Surrogate-model predictions

monoclinic Al2O3 (space group C2/m), ruthenium hopping between interstitial positions, θ-phase, q = +2
functional: ML-predicted DFT-r2SCAN
migration barrier: 1.35 eV

cubic Sc2O3 (space group Ia-3), interstitial Fe next to interstitial Li
functional: surrogate DFT-HSE06
pairing energy (Fe_i (q = 0) + Li_i (q = +1) → (Fe_i–Li_i) (q = +1), positive = bound): 0.25 eV

beta-N4Si3, substitutional gallium impurity at the silicon site next to a substitutional strontium impurity at the silicon site (GaSi–SrSi)
functional: ML-predicted DFT-HSE06
pairing energy (Ga_Si (q = -1) + Sr_Si (q = -2) → (Ga_Si–Sr_Si) (q = -3), positive = bound): -1.2 eV

cubic In2O3 (space group Ia-3), indium-vacancy-assisted migration of indium-site tantalum, bixbyite, q = -3
functional: ML-DFT-r2SCAN
migration barrier: 2.86 eV

3C-SiC (space group F-43m), Ga on C's site next to O on C's site
functional: estimated DFT-HSE06
pairing energy (Ga_C (q = -1) + O_C (q = +1) → (Ga_C–O_C) (q = 0), positive = bound): 1.11 eV

rutile SnO2 (space group P42/mnm), interstitial H next to interstitial Mn
functional: ML-DFT-HSE06
pairing energy (neutral pair from neutral constituents, positive = bound): 0.36 eV

wurtzite BeO, substitutional zirconium impurity at the beryllium site next to a missing beryllium atom (ZrBe–VBe)
functional: surrogate DFT-HSE06
remark: shallow levels aren't counted
(+/0) charge transition level above the VBM: 1.42 eV

monoclinic ordered Hf0.5Zr0.5O2 (space group Pc), substitutional fluorine impurity at the oxygen site next to nitrogen at an interstitial site (F_O–N_i), ordered alloy
functional: estimated DFT-HSE06
remark: shallow levels aren't counted
(4+/3+) charge transition level below the CBM: 4.48 eV

zincblende Si0.5Ge0.5 (space group F-43m), substitutional antimony impurity at the silicon site next to cobalt at an interstitial site (Sb_Si–Co_i), ordered alloy
functional: estimated DFT-HSE06
remark: shallow levels aren't counted
(+/0) charge transition level below the CBM: 0.19 eV

o-HfO2 (space group Pca21), substitutional carbon impurity at the hafnium site next to a substitutional fluorine impurity at the oxygen site (CHf–FO)
functional: ML-predicted DFT-HSE06
pairing energy (Fermi level at the host's own trapped hole's level, positive = bound): 0.32 eV

baddeleyite (O2Zr), substitutional copper impurity at the zirconium site next to a missing zirconium atom (CuZr–VZr)
functional: ML-DFT-HSE06
pairing energy (Cu_Zr (q = 0) + v_Zr (q = 0) → (Cu_Zr–v_Zr) (q = 0), positive = bound): 1.09 eV

tetragonal HfO4Si (space group I41/amd), substitutional titanium impurity at the hafnium site next to vanadium at an interstitial site
functional: estimated DFT-HSE06
pairing energy (EF at the CBM, positive = bound): -0.37 eV

beta-Ga2O3 (space group C2/m), substitutional silicon impurity at the oxygen site next to a substitutional tantalum impurity at the gallium site (SiO–TaGa)
functional: estimated DFT-HSE06
pairing energy (Si_O (q = -1) + Ta_Ga (q = +1) → (Si_O–Ta_Ga) (q = 0), positive = bound): 1.86 eV

cubic Si (space group Fd-3m), silicon-vacancy-assisted migration of silicon-site arsenic, diamond-cubic, q = -2
functional: estimated DFT-HSE06
migration barrier: 1.2 eV

periclase (MgO), substitutional aluminum impurity at the magnesium site next to a substitutional germanium impurity at the magnesium site (AlMg–GeMg)
functional: surrogate DFT-HSE06
remark: shallow levels aren't counted
(3+/+) charge transition level below the CBM: 2.66 eV

cubic diamond (C), substitutional titanium dopant next to nickel at an interstitial site (Ti_C–Ni_i)
functional: ML-predicted DFT-HSE06
remark: shallow levels aren't counted
(-/2-) charge transition level above the VBM: 5.07 eV